Task: estimate the ML-DFT-r2SCAN result for Al1 Ni15 Ti4 (space group P4/mmm).
Answer: plasma frequency 2.1 eV

Q: What does ML-DFT-r2SCAN give for P2 Ta2 V3 (space group C2/m)?
A: The plasma frequency is 3.5 eV.

Q: What does ML-DFT-r2SCAN give for Ca4 Nb9 S24 V3 (space group P4/mmm)?
A: The plasma frequency is 1.1 eV.

Task: estimate the ML-DFT-r2SCAN result for Co13 Fe4 Nd2 (space group R3m).
Answer: plasma frequency 3.3 eV

Q: What does ML-DFT-r2SCAN give for Mg1 Pt5 Si1 (space group P4/mmm)?
A: The plasma frequency is 5.4 eV.

Task: estimate the ML-DFT-r2SCAN result for Fe17 Hf1 Ni12 Te1 (space group Cmcm).
Answer: plasma frequency 3.6 eV

Q: What does ML-DFT-r2SCAN give for Cu2 Fe1 Ir1 (space group I-4m2)?
A: The plasma frequency is 4.8 eV.

Task: estimate the ML-DFT-r2SCAN result for Ti2IrPd2PtZr2 (space group P-4m2).
Answer: plasma frequency 4.2 eV

Q: What does ML-r²SCAN, from the Fermi surface give for B1 Cu2 Pd14 Sc2 Te1 (space group Pmm2)?
A: The mean plasma frequency is 3.3 eV.

Q: What does ML-r²SCAN, from the Fermi surface give for Co3Be2B (space group Cmcm)?
A: The mean plasma frequency is 3.8 eV.

Q: What does ML-DFT-r2SCAN give for Na1 Se2 Ti1 (space group R-3m)?
A: The plasma frequency is 1.2 eV.

Q: What does ML-DFT-r2SCAN give for Ba4 Cr1 Pd6 Sb1 (space group R-3m)?
A: The plasma frequency is 2.1 eV.

Q: What does ML-DFT-r2SCAN give for TaRhIrGa (space group Pbam)?
A: The plasma frequency is 3.8 eV.

Task: estimate the ML-DFT-r2SCAN result for Cu3GaS4 (space group I-42m).
Answer: plasma energy in r2SCAN 3.6 eV

Q: What does ML-DFT-r2SCAN give for Ti12Nb10CuAg (space group Pm)?
A: The plasma frequency is 2.8 eV.

Q: What does ML-DFT-r2SCAN give for Br1 In3 Sc5 (space group I4/mmm)?
A: The plasma frequency is 1.7 eV.

Q: What does ML-DFT-r2SCAN give for LaMnGa3 (space group P4/nmm)?
A: The plasma frequency is 2.9 eV.

Q: What does ML-DFT-r2SCAN give for Ni4 Ti1 Zn3 (space group I4/mmm)?
A: The plasma frequency is 3.8 eV.

Q: What does ML-DFT-r2SCAN give for Hf2 In1 Sb3 (space group P-4m2)?
A: The plasma frequency is 3.9 eV.

Q: What does ML-r²SCAN+rVV10 give for LiTa4Se8 (space group P1)?
A: The plasma frequency is 1.7 eV.

Q: What does ML-DFT-r2SCAN give for Al2 Hf5 Mg14 Mo8 Zn3 (space group P21/c)?
A: The plasma frequency is 2.4 eV.

Task: estimate the ML-DFT-r2SCAN result for Mn12Ir3PdRh2 (space group P3m1).
Answer: plasma frequency 2.2 eV

Q: What does ML-DFT-r2SCAN give for Ca2 La1 Pt1 Sr1 (space group P4/mmm)?
A: The plasma frequency is 2.7 eV.

Q: What does ML-DFT-r2SCAN give for As2 Ca2 Ni1 (space group P-6m2)?
A: The plasma frequency is 3.4 eV.